{"compound": "Cd3In12Te2P12Se", "space_group": "No. 1", "system": "H_i, defect formation energy minimized over growth conditions", "method": "ML-r2SCAN+rVV10 with HSE06 band edges", "remark": "further charges may be stable", "midgap formation energy [eV]": 1.2}